La2 O5 Pt1 [C2/c] by ML-r²SCAN => vib. free energy (50 K) 56.6 meV per atom
Ir1 Ru1 Zr1 [Pnma] by ML-r²SCAN => vib. free energy (50 K) 27.3 meV per atom
Ba2 Ca1 F6 [P21/c] by ML-r²SCAN+U => vib. free energy (50 K) 37.2 meV per atom
As2 Ba1 O10 V2 [P21/c] by ML-r²SCAN+U => vib. free energy (50 K) 75.0 meV per atom
Nb2 O6 Sr1 [C2221] by ML-r²SCAN => vib. free energy (50 K) 65.6 meV per atom
Ba4 Ge3 Ra2 S12 [P-1] by ML-r²SCAN+rVV10 => vib. free energy (50 K) 31.4 meV per atom
Cl4 F8 H24 N6 Zn3 [C2] by ML-r²SCAN+U => vib. free energy (50 K) 191.6 meV per atom
Ge2 O7 Pr1 Sc1 [C2] by ML-r²SCAN => vib. free energy (50 K) 70.9 meV per atom
zircon-type TmPO4 by ML-r²SCAN => vib. free energy (50 K) 89.7 meV per atom
Hf1 O6 Ti2 [C2/m] by ML-r²SCAN+rVV10 => vib. free energy (50 K) 71.9 meV per atom
C4H10PbCl4F6N2 [C2/c] by ML-r²SCAN+rVV10 => vib. free energy (50 K) 173.1 meV per atom
Ag1 P1 Se3 [P-1] by ML-r²SCAN => vib. free energy (50 K) 28.5 meV per atom
B2 Fe1 Hf1 O6 [P-1] by ML-r²SCAN+U => vib. free energy (50 K) 97.4 meV per atom
Ni2GdSbO6 [R3] by ML-r²SCAN+U => vib. free energy (50 K) 64.5 meV per atom
Ba3Na6Cu2H2O6F2 [Pm] by ML-r²SCAN => vib. free energy (50 K) 57.1 meV per atom
Bi1 S1 Te1 [F-43m] by ML-r²SCAN => vib. free energy (50 K) 18.2 meV per atom
O5 Sc2 Si1 [Pnma] by ML-r²SCAN => vib. free energy (50 K) 82.4 meV per atom
SrCdP2O7 [P21/c] by ML-r²SCAN => vib. free energy (50 K) 85.5 meV per atom
Ca1 Fe1 In1 O4 [Imma] by ML-r²SCAN+U => vib. free energy (50 K) 61.3 meV per atom
N14 P4 Pd1 S2 Zr2 [Amm2] by ML-r²SCAN+rVV10 => vib. free energy (50 K) 98.6 meV per atom
CaCdFe2As2O2 [P63mc] by ML-r²SCAN => vib. free energy (50 K) 40.5 meV per atom
Ba1 Ca3 Mg8 Si8 Sr4 [P-3m1] by ML-r²SCAN => vib. free energy (50 K) 33.5 meV per atom
Ba1 Mn2 S4 [Fdd2] by ML-r²SCAN => vib. free energy (50 K) 35.7 meV per atom
Ga11 N7 Sb4 Si3 [P-6m2] by ML-r²SCAN+rVV10 => vib. free energy (50 K) 55.6 meV per atom
O1 Se1 Si1 [P21/c] by ML-r²SCAN+rVV10 => vib. free energy (50 K) 70.4 meV per atom
Ba1 Lu1 O6 Rb1 Te1 [F-43m] by ML-r²SCAN => vib. free energy (50 K) 56.6 meV per atom
Ba2 Mg1 Te3 [P-3m1] by ML-r²SCAN+rVV10 => vib. free energy (50 K) 16.1 meV per atom
Ag1 F2 O2 P1 [C2/c] by ML-r²SCAN => vib. free energy (50 K) 73.4 meV per atom
Ba1 Ge1 K1 S4 [Pnma] by ML-r²SCAN+rVV10 => vib. free energy (50 K) 32.8 meV per atom
Ba4 La3 [I-43d] by ML-r²SCAN+rVV10 => vib. free energy (50 K) 9.3 meV per atom
Ca4 Co1 Nb1 O8 [Cmmm] by ML-r²SCAN+U => vib. free energy (50 K) 64.2 meV per atom
Ca2 Fe1 Nb1 O6 [P21/c] by ML-r²SCAN+U => vib. free energy (50 K) 62.5 meV per atom